Estimates, from a fitted model

Columns: ML-estimated Debye temperature θ_D [kelvins]; ML-estimated Young's modulus [GPa]; ML-estimated enthalpy of formation [eV/atom]; ML-estimated highest phonon frequency [THz]
NiMg$_6$Te$_2$ (P$\bar{6}$2m) is 280, 57, -0.46, 8.7
Tm$_{0.96}$Te$_{0.95}$S$_{0.05}$ is 180, 67, -1.59, 5.8
CeSiB2O2 is 530, 210, -2.10, 33
Co$_{0.95}$Zn$_{0.05}$PSe is 490, 230, -0.49, 13
NdCuPO is 350, 140, -1.95, 13
Dy$_3$O$_3$Sb is 290, 110, -3.10, 15
Pb$_2$Ni is 170, 67, -0.02, 4.5
Cu$_2$TiP is 410, 190, -0.62, 11
HfNCu4 is 300, 170, -0.35, 15
Li$_{0.88}$Nb$_3$O$_{1.2}$N$_{2.8}$ is 450, 300, -1.56, 21
Cd$_3$Rb$_2$ is 120, 15, -0.12, 4.0
BiVSc$_6$Ba$_3$O$_{16}$ is 440, 150, -3.33, 24
YFeGe3 is 310, 120, -0.49, 8.8
Sm$_2$MgSn$_2$ is 260, 100, -0.75, 6.7
Rb2NiS2 is 190, 27, -1.01, 13
Al1.3Co0.7 is 580, 200, -0.40, 12
Nd(AgSb)2 (I4/mmm, tetragonal) is 200, 66, -0.55, 5.2
Zn$_2$Ag$_3$PO$_6$ is 280, 70, -1.44, 29
YRh$_3$B$_{0.34}$C$_{0.66}$ is 360, 200, -0.65, 19
Ni$_2$Al$_3$B$_2$N$_3$ is 610, 260, -0.86, 31
In2CS is 310, 100, -0.12, 19
Hf$_{0.83}$Ta$_{0.17}$ is 190, 130, -0.03, 4.5
Hf0.94Er0.06NbZr is 180, 74, -0.08, 6.6
Ce$_3$Li$_2$Ge$_3$ is 270, 90, -0.76, 9.8
TlO is 160, 48, -0.78, 13
W$_3$Os$_7$ (I$\bar{4}$3m) is 400, 503, -0.04, 6.5
Al$_2$RbSe$_2$ is 210, 37, -1.06, 13
Co$_2$Ga is 390, 170, -0.19, 8.2
Bi$_{16}$Ce$_9$Cl$_3$ is 160, 66, -1.08, 5.3
Ag$_{0.475}$Tl$_{0.475}$Ni$_{1.86}$Se$_2$ is 190, 59, -0.27, 8.0
CoTa$_2$YGe$_5$ is 340, 190, -0.49, 8.9
Cu$_6$Ca$_2$Sb$_5$ is 230, 62, -0.36, 6.2